ML-r²SCAN+rVV10 with HSE06 band edges gives Sb vacancy in Ca11AlSb9 (Iba2) (in the growth that favours it most) (remark: further charges may be stable) a formation energy with Fermi level in mid gap of 1.44 eV. ML-HSE06 + spin-orbit coupling predicts that AlAs0.375P0.625/AlAs0.5P0.5 on GaAs(001) (remark: this method failed a lab check) has an electron barrier from the first layer into the second of 0.05 eV. ML-r2SCAN meta-GGA predicts that NaAlGeO₄ (#29) has an electron effective mass of 0.46 electron masses. ML-r²SCAN+rVV10 predicts that a-S₅₉Si₃₀Sb₆As₅ (remark: a learned potential made the glass) has a formation energy of -0.51 eV/atom. ML-r²SCAN with hybrid band edges gives a 4H-SiC channel with an amorphous Sc₀.₇P₀.₃O₁.₈ dielectric (remark: a learned potential made the glass; this method failed a lab check) an electron barrier of 1.80 eV. ML-r2SCAN meta-GGA predicts that one rhodium and one palladium atom with their lattice sites swapped in RhPdP (#129) (charge: 0) has an energy to exchange two nearby atoms of 1.46 eV. ML-r²SCAN+rVV10 predicts that 1L SnSe/PdBi₂ has a unrelaxed work of separation of 0.46 J/m². ML-r²SCAN+U predicts that AlNi₂AsPb₄F₁₇ (#71) (remark: without LO-TO splitting) has a highest zone-center phonon of 631 cm⁻¹.